Estimates, from a fitted model

TlAg3Se2 datasheet
ML-estimated total thermal conductivity (typ.): 0.201 W/m·K
Here we consider Ti0.135Mn0.405Ta0.22V0.24C, which has an ML-estimated Young modulus of 311 GPa.
Exercise 4. Use the fact that the ML-estimated high-frequency dielectric constant of RbFe(WO4)2 is 3.46.
Reminder to self: ML-estimated lattice constant of Li2Ti0.9Hf0.1N2 (No. 139) = 3.69 Å.
Correction: the ML-estimated formation energy of SrAl13 is -0.07 eV/at..
The ML-estimated ε_0 of KZn4As3 is close to 11.
As discussed, the ML-estimated elastic constant C33 of FeY0.05B1.95 is 206 GPa.
RT ML-estimated forbidden gap of RbYCdSe3: 2.18 eV
CsLi3SnO4 (No. 88) has an ML-estimated cell parameter a of 1.03 nm at room temperature.
So the ML-estimated fundamental gap of Ca5(La7O13)2 is 5.29 eV.
At room temperature, CsZr2InSe6 (No. 163) has an ML-estimated lattice constant c of 15.0 Å.
Zn6Sb0.35P6.65 exhibits an ML-estimated energy gap of 1.36 eV.